Approximate values from a learned model for real and hypothetical materials (not calculations):

With ML-r2SCAN+rVV10, we obtain for bilayer ZrI2 (remark: this method failed a lab check) a reversible work of separation per unit interface area of 0.250 J m-2. With an ML model of a dielectric-dependent hybrid+SOC, we obtain for the interface of LaxY1−xAlO3 (x = 0.5) with CaTiO3, (001) orientation, at the in-plane lattice constant of SrTiO3 (remark: this method failed a lab check) a VBO (first layer relative to the second layer) of -0.22 eV. Calculations on C3H6InBr2NSi2 in C2/c, No. 15 with ML-r2SCAN+rVV10 yield a hole effective mass of 4.4 m₀. With ML-HSE06 with spin-orbit coupling, we obtain for K4FeTe3 in P-6m2 a predicted band gap of 2.24 eV. Calculations on N on Se's site in Mg2GeSe4 in Pnma with ML-HSE06 (remark: further charges may be stable) yield an acceptor ionization energy (0/-) of 0.40 eV. Calculations on K3SbS3 in P213, No. 198 with ML-r2SCAN+rVV10 (remark: without LO-TO splitting) yield a maximum zone-center phonon frequency (no LO-TO splitting) of 339 cm-1. With ML-r2SCAN+U, we obtain for the (001) surface of KCrF3 in C2/m (from the bulk band edges) an IP of 3.73 eV. With ML-r2SCAN+rVV10, we obtain for the InGa3N4 (010) [Cm] [wurtzite (11-20)]/TaRu (101) [P4/mmm] interface (remark: this method failed a lab check) a work of separation (WoS) of 3.44 J m-2.